At the ML-r2SCAN+rVV10 level, amorphous TiO₂-Ta₂O₅-WO₃ (molar ratio 67.1:15.6:17.3) (remark: a learned potential made the glass) shows a mass density (ρ) of 5.5 g cm⁻³.
At the ML-DFT-HSE06 level, N on O's site in YCoO3 [Pnma] (remark: further charges may be stable) shows a (0/-) charge transition level above the VBM of 2.3 eV.